ML estimates for materials that may not exist (not first-principles results):

When NaCoSe2 (P-3m1) is calculated with ML-r2SCAN, the conduction-band effective mass parallel to the ab plane is 0.45 m_e.
When Li8Hf3PtI24 (I41/a) is calculated with ML-r2SCAN+rVV10, the conduction-band effective mass parallel to the ab plane is 3.5 m_e.
We ran ML-r2SCAN on Y3Fe(CN)3 (P63/m) and found that its conduction-band effective mass parallel to the ab plane is 1.04 m_e.
When Li2HgSiTe4 (I-42m) is calculated with ML-r2SCAN+rVV10, the conduction-band effective mass parallel to the ab plane is 0.240 m_e.
When AgTlB2Se4 (I-4) is calculated with ML-r2SCAN, the conduction-band effective mass parallel to the ab plane is 0.50 m_e.
When Na3AgSe2 (R-3c) is calculated with ML-r2SCAN+rVV10, the conduction-band effective mass parallel to the ab plane is 0.44 m_e.
We ran ML-r2SCAN+U on RbV(SO4)2 (P-3) and found that its conduction-band effective mass parallel to the ab plane is 6.3 m_e.
When Ba3InCl3F6 (P63/m) is calculated with ML-r2SCAN, the conduction-band effective mass parallel to the ab plane is 1.09 m_e.
We ran ML-r2SCAN on Np3ScAs3 (R-3) and found that its conduction-band effective mass parallel to the ab plane is 0.88 m_e.
We ran ML-r2SCAN+U on BaFe4V2O12 (I4/m) and found that its conduction-band effective mass parallel to the ab plane is 9.0 m_e.
We ran ML-r2SCAN+rVV10 on KCaScBr6 (P-31c) and found that its conduction-band effective mass parallel to the ab plane is 19.4 m_e.
We ran ML-r2SCAN on K6Be2O5 (P42/mnm) and found that its conduction-band effective mass parallel to the ab plane is 0.56 m_e.